Surrogate-model predictions (not first-principles results):

| formula | symmetry | theory | electron density of states mass [m_e] |
|---|---|---|---|
| ThB4O8 | C2/c | ML-r2SCAN meta-GGA | 12.9 |
| ZnGeH16Rh3C3O16 | I4_1/a | ML-r2SCAN+rVV10 | 9.5 |
| Cs9B3Sb2As4 | P2_1/m | ML-HSE06 + spin-orbit coupling | 1.48 |
| Bi3BO3N2 | P-1 | ML-r2SCAN meta-GGA | 0.76 |
| NH4MnI3 | P6_3 | ML-r2SCAN+U+rVV10 | 2.8 |
| CuPoTeO6 | C2/c | ML-r2SCAN meta-GGA | 4.9 |
| C12H13NO6 | P-1 | ML-r2SCAN+rVV10 | 7.4 |
| Ba2ZrSnSb4S12 | Ccce | ML-r2SCAN meta-GGA | 0.78 |
| SrTe2Cl10 | C2/c | ML-r2SCAN+rVV10 | 3.3 |
| RhTe6Br3 | R-3c | ML-r2SCAN+rVV10 | 1.02 |
| CaMg3Zn2Ag6F18 | Cmc2_1 | ML-r2SCAN meta-GGA | 0.55 |
| Rb2ZnCl4 | Pna2_1 | ML-r2SCAN+rVV10 | 0.44 |
| AgAlGeSe4 | I-4 | ML-r2SCAN meta-GGA | 0.51 |
| NaBiTiO4 | P2_1/c | ML-r2SCAN meta-GGA | 2.30 |
| Cs3NbF8 | I-42m | ML-r2SCAN meta-GGA | 16.2 |
| Y2Ti3Ag6Te2Se10 | C2/c | ML-r2SCAN+rVV10 | 3.5 |
| Ba4AlAsO8 | P2_1/c | ML-r2SCAN meta-GGA | 0.58 |
| Zr16H18FeO10 | P-1 | ML-r2SCAN+rVV10 | 4.4 |
| C24H10Cl2F8N4 | P-1 | ML-r2SCAN+rVV10 | 6.2 |
| PbMgWF7 | P2_1/c | ML-r2SCAN+U | 0.84 |
| Ra2OSe | I-42d | ML-r2SCAN+rVV10 | 0.30 |
| KTl3Zn2B4O10 | P-1 | ML-r2SCAN meta-GGA | 1.27 |
| InMnTaS5 | P-1 | ML-r2SCAN meta-GGA | 1.35 |
| CsFe2I6 | C2 | ML-r2SCAN+U+rVV10 | 9.8 |
| Li17Ga5O16 | Cm | ML-r2SCAN meta-GGA | 0.55 |
| inverse perovskite Ba3SiO | - | ML-r2SCAN+rVV10 | 0.52 |
| Sc4In3Sn2Pd3F33 | C2/m | ML-r2SCAN meta-GGA | 12.4 |
| CdCaU2O8 | R-3m | ML-r2SCAN meta-GGA | 11.5 |
| Mg14SrVO16 | C2/c | ML-r2SCAN+U | 0.33 |
| Na3Sn2H2PtBr11 | P-1 | ML-r2SCAN+rVV10 | 3.1 |
| AgV(HPTe3)2 | Cmc21 | ML-r2SCAN+U | 3.2 |
| La17Ga4Ge9N33 | F-43m | ML-r2SCAN meta-GGA | 1.55 |